Surrogate-model predictions

LaGaO3(100) [Pnma] on a CuBSe2(101) [I-42d] substrate by ML-r2SCAN+rVV10 => work of separation per unit area 1.2 J m⁻²
Co2MnSi(111) [Fm-3m] on a Mo2C(111) [Pbcn] substrate by ML-r2SCAN+rVV10 => work of separation per unit area 4.4 J m⁻²
Co(10-10) [P6_3/mmc] on a WN(0001) [P-6m2] substrate by ML-r2SCAN+rVV10 => work of separation per unit area 5.9 J m⁻²
Pm-3n Nb3Ge(100) on Im-3m Na(100) by ML-r2SCAN+rVV10 => work of separation per unit area 1.3 J m⁻²
Tc(10-10) [P6_3/mmc] on a NaNO3(10-14) [R-3c] substrate by ML-r2SCAN+rVV10 (remark: this method failed a lab check: work of separation) => work of separation per unit area 0.8 J m⁻²
ZrC(100) [Fm-3m] on a NiF2(100) [P4_2/mnm] substrate by ML-r2SCAN+rVV10 (remark: this method failed a lab check: work of separation) => work of separation per unit area 0.9 J m⁻²
Cu(110) [Fm-3m] on a SnSb2Te4(0001) [R-3m] substrate by ML-r2SCAN+rVV10 (remark: this method failed a lab check: work of separation) => work of separation per unit area 1.2 J m⁻²
SrGa4(103) [I4/mmm] on an Y5Ge3(10-10) [P6_3/mcm] substrate by ML-r2SCAN+rVV10 => work of separation per unit area 1.9 J m⁻²
TiGe2(111) [Fddd] on a Zr5Te4(110) [I4/m] substrate by ML-r2SCAN+rVV10 => work of separation per unit area 1.1 J m⁻²
ErMg(110) [Pm-3m] on a Cd(0001) [P6_3/mmc] substrate by ML-r2SCAN+rVV10 => work of separation per unit area 1.8 J m⁻²
Al-ended AlB2(0001) (aluminium diboride structure)/Cu(001) interface by ML-r2SCAN+rVV10 (remark: this method has passed no lab check, and failed one on pairs that react) => interface separation energy 3.4 J m⁻²
Lu(0001) [P6_3/mmc] on a NbB(001) [Cmcm] substrate by ML-r2SCAN+rVV10 => work of separation per unit area 3.7 J m⁻²